Estimated by a model fitted to DFT

Im-3m Na(110) on I-42d ZnCN2(110) by ML-predicted r2SCAN+rVV10 (remark: this method failed a lab check: work of separation) → work of separation (WoS) 0.82 J/m^2
ScTe(10-13) (P63/mmc)/PtTe2(0001) (P-3m1) interface by ML-predicted r2SCAN+rVV10 → work of separation (WoS) 1.33 J/m^2